Crystal, Space group, System, Theory, Remark, Result
Rh(111) on top of YPO4(100), -, -, ML-r2SCAN+rVV10 with HSE06 band edges, -, electron barrier height 4.04 eV
Hg4SbAsO, I4mm, -, ML-r2SCAN+rVV10, without LO-TO splitting, highest optical phonon frequency at Γ 333 1/cm
"CaPdF6(01-12)/RuSb2(110) heterojunction, lattice match 3", -, -, ML-r2SCAN+rVV10 with HSE06 band edges, -, VBM of CaPdF6 relative to RuSb2 -3.33 eV
lanthanum in palladium at 900 K, -, -, ML-r2SCAN meta-GGA, -, ΔG_seg (bulk → GB) -0.88 eV
CaSb2O4, #11, -, "ML-r2SCAN, averaged at 300 K, over all directions", -, average hole effective mass 1.48 m_e
Ni2Dy2CaAs4, #119, -, ML-r2SCAN meta-GGA, without LO-TO splitting, highest optical phonon frequency at Γ 254 1/cm
Hf2CuN3(001), #60, -, ML-r2SCAN meta-GGA, -, IP 4.94 eV
TaGe2/AlN(0001), -, -, ML-r2SCAN with HSE06 band edges, this method failed a lab check, electron barrier height 2.66 eV
Y6GeTe3Se2, #12, -, ML-r2SCAN meta-GGA, -, intrinsic resistivity at 300 K 37.2 uOhm cm
MnO2, #61, "Mn_O + O_Mn antisite pair, charge: 0", ML-r2SCAN+rVV10, -, swap energy ΔE_swap for two nearby atoms 9.42 eV
Co3ThY5C6, #44, -, ML-r2SCAN meta-GGA, -, bulk modulus K 115 GPa
NbCs3Cl8, #186, -, ML-HSE06 hybrid DFT, -, estimated energy gap 2.20 eV
SnCa2PF3, #186, -, ML-HSE06 hybrid DFT, -, estimated energy gap 1.71 eV
Sr2YSnN3, C2/m, -, ML-r2SCAN meta-GGA, -, total (electronic + ionic) dielectric constant 22.5
TiSc7O12(110), #1, -, ML-RPBE, -, RPBE adsorption energy of CO -0.57 eV
Ta2ScO5N, #31, -, ML-r2SCAN+U and HSE06, -, ε_inf 5.33
Mg2Cu/GaN(000-1), -, -, ML-r2SCAN with HSE06 band edges, this method failed a lab check, electron barrier height 0.65 eV
C13H22N2O2, #2, -, ML-r2SCAN+rVV10, -, effective mass of holes 12.0 m_e
HfZr3Mn8, R3m, (0001) surface, "ML-BEEF-vdW, on RPBE's structures", -, S adsorption energy (BEEF-vdW) -3.24 eV
AsVO4(010), #65, -, ML-r2SCAN meta-GGA, -, workfunction 5.77 eV
In2Ti4CO, #164, -, ML-r2SCAN meta-GGA, -, shear modulus G 88 GPa
Ta13O33, #5, "V_O^0 defect, O-rich", ML-r2SCAN meta-GGA, -, E_form 0.46 eV
V, Fm-3m, dilute Ni solute, ML-r2SCAN meta-GGA, -, solution energy referenced to the solute's elemental chemical potential -0.51 eV
ML MoTe2 supported on PtTe, -, -, ML-r2SCAN+rVV10 with HSE06 band edges, this method failed a lab check, electron barrier height 0.96 eV
NpCa4N4, #12, -, ML-r2SCAN meta-GGA, -, effective mass of holes 2.85 m_e
Pd14AgSb, P4/mmm, -, ML-r2SCAN meta-GGA, -, estimated energy gap 0.00 eV
Fm-3m SrF2(110) on F-43m CdSe(110), -, -, ML-r2SCAN+rVV10 with HSE06 band edges, -, VBM of SrF2 relative to CdSe -4.00 eV
Y2Cu3AsGa4, #115, -, ML-r2SCAN meta-GGA, -, shear modulus G 41.9 GPa
KLi2SbSe4, I-42m, -, ML-r2SCAN meta-GGA, -, effective mass of holes 1.31 m_e
Ga2Ag2SeS3, #5, "H_i defect, in the growth that favours it most", ML-r2SCAN with HSE06 band edges, further charges may be stable, defect formation energy with EF halfway between the VBM and CBM 1.36 eV
ZnF2, P42/nmc, -, ML-r2SCAN+rVV10, -, CBM effective mass 0.45 m_e
MoCaO4(001), #88, -, ML-r2SCAN meta-GGA, -, IP 7.76 eV